* Sr9Sc6P2O23 (P-1): ML-r2SCAN predicted direct band gap with SOC 3.94 eV
* AgPdAlO4 (Imma, no. 74): ML-HSE06 predicted direct band gap with SOC 1.61 eV
* Bi2In4S9 (P21/m): ML-HSE06 predicted direct band gap with SOC 2.30 eV
* CsLiTc2O8 (P31m, no. 157): ML-r2SCAN predicted direct band gap with SOC 3.84 eV